Mg2V2O7 (P-1), interstitial H by ML-DD-RSH-CAM (remark: further charges may be stable) -> transition level above valence band (0/-1) 4.31 eV
ordered In0.875Al0.125P (F-43m, no. 216), point defect N_P by ML-HSE06 hybrid DFT (remark: further charges may be stable) -> transition level above valence band (0/-1) 1.78 eV
MgSe (Fm-3m, no. 225), point defect Ni_Mg by ML-HSE06 hybrid DFT (remark: further charges may be stable) -> transition level above valence band (0/-1) 2.03 eV
BaSiO3 (R-3m, no. 166), point defect N_O by ML-r2SCAN with HSE06 band edges (remark: further charges may be stable) -> transition level above valence band (0/-1) 1.74 eV
MgPdPt2O6 (Cmmm, no. 65), point defect Al_Mg by ML-r2SCAN with HSE06 band edges (remark: further charges may be stable) -> transition level above valence band (0/-1) 1.97 eV
MgCdSSe (R3m, no. 160), point defect N_Se by ML-DD-RSH-CAM (remark: further charges may be stable) -> transition level above valence band (0/-1) 0.78 eV
AgZn2InS4 (I-42m, no. 121), point defect P_S by ML-r2SCAN with HSE06 band edges (remark: further charges may be stable) -> transition level above valence band (0/-1) 1.00 eV
BaZrO3 (I4/mcm, no. 140), point defect F_O by ML-r2SCAN with HSE06 band edges (remark: further charges may be stable) -> transition level above valence band (0/-1) 4.90 eV
ZnSnPAs (Cc, no. 9), point defect Al_Sn by ML-HSE06 hybrid DFT (remark: further charges may be stable) -> transition level above valence band (0/-1) 0.02 eV
RuPSe (P21/c, no. 14), point defect N_Se by ML-HSE06 hybrid DFT (remark: further charges may be stable) -> transition level above valence band (0/-1) 0.41 eV
SiS2 (P21/c, no. 14), point defect N_Si by ML-r2SCAN with HSE06 band edges (remark: further charges may be stable) -> transition level above valence band (0/-1) 1.93 eV
monoclinic CaGa2O4, point defect Cr_Ga by ML-HSE06 hybrid DFT (remark: further charges may be stable) -> transition level above valence band (0/-1) 4.61 eV
Cd2(SO4)(OH)2 (C2/c, no. 15), point defect Rh_Cd by ML-r2SCAN with HSE06 band edges (remark: further charges may be stable) -> transition level above valence band (0/-1) 4.28 eV
Zn2Si2SbAs3 (C2, no. 5), point defect Li_Zn by ML-r2SCAN with HSE06 band edges (remark: further charges may be stable) -> transition level above valence band (0/-1) 0.02 eV
Ca2Cr2O5 (P-1, no. 2), point defect Mg_Cr by ML-r2SCAN with HSE06 band edges (remark: further charges may be stable) -> transition level above valence band (0/-1) 0.94 eV
RbNa6BeNb3O12 (P21/c, no. 14), point defect C_O by ML-r2SCAN with HSE06 band edges (remark: further charges may be stable) -> transition level above valence band (0/-1) 3.05 eV